Estimated by a model fitted to DFT

Q: What does estimated r2SCAN+rVV10 give for a full-Heusler Co₂FeAl(110)/A15 W(110) junction?
A: The W_sep is 4.69 J/m^2.